Estimates from a network trained on simulations for known or invented materials.

Q: What does ML-r2SCAN give for tetragonal BaLi₂O₁₂V₄ [P4/nbm, no. 125]?
A: The specific heat c_v at 298 K is 0.639 J/g·K.

Q: What does ML-r2SCAN+rVV10 and r2SCAN give for trigonal Hf₂O₃Se [P-3m1, no. 164]?
A: The ω_LO,max is 702 cm⁻¹.